K2Te2O7 (space group P-1) by ML-r²SCAN => frequency of the most intense IR-active phonon 576 cm-1
Cs4CNCl3 (space group Aem2) by ML-r²SCAN => modulus of elasticity in tension 17.2 GPa